crystal & space group & theory & result \\
\hline
Na$_{4}$MoSe$_{5}$ (sodium molybdenum selenide) & I4 & ML-r²SCAN & electronic dielectric permittivity ε$_{el}$ (r2SCAN meta-GGA) 8.6 \\
RbFe(SeO$_{4}$)$_{2}$ & P4/mbm & ML-HSE06 & ion-clamped dielectric constant 3.00 \\
Ba$_{2}$Sr$_{4}$Ru$_{3}$SeO$_{21}$ & C2/c & ML-r²SCAN & electronic dielectric permittivity ε$_{el}$ (r2SCAN meta-GGA) 4.51 \\
CoFe(CO3)2 & P-1 & ML-r2SCAN+U and HSE06 & ion-clamped dielectric constant 3.25 \\
Ba2P2O7 & C2/c & ML-r²SCAN & electronic dielectric permittivity ε$_{el}$ (r2SCAN meta-GGA) 2.70 \\
Al2RuO6 & Fmm2 & ML-HSE06 & ion-clamped dielectric constant 6.98 \\
Ba2Ca2As2O & I4/mmm & ML-r2SCAN and r2SCAN+rVV10 & ion-clamped dielectric constant 7.43 \\
CaFe2(SeO3)4 & P1 & ML-HSE06 & ion-clamped dielectric constant 3.70 \\
Mg$_{14}$Sn$_{8}$Hg$_{3}$Te$_{25}$ (magnesium tin mercury telluride) & P2$_{1}$ & ML-r2SCAN and r2SCAN+rVV10 & ion-clamped dielectric constant 8.6 \\
BeIn$_{2}$Se$_{4}$ (beryllium indium selenide) & I-4 & ML-r²SCAN & ion-clamped dielectric constant 6.82 \\
cadmium(II) selenide & F-43m & ML-r²SCAN & electronic dielectric permittivity ε$_{el}$ (r2SCAN meta-GGA) 6.60 \\
HfH2TeO6 & P1 & ML-HSE06 & ion-clamped dielectric constant 3.40 \\